Learned estimates of DFT results for possibly hypothetical materials

| Compound | Functional | Electron barrier [eV] |
|---|---|---|
| RuAl(110) on top of ThO2(110) (fluorite type) | ML-r2SCAN+rVV10 with HSE06 band edges | 2.94 |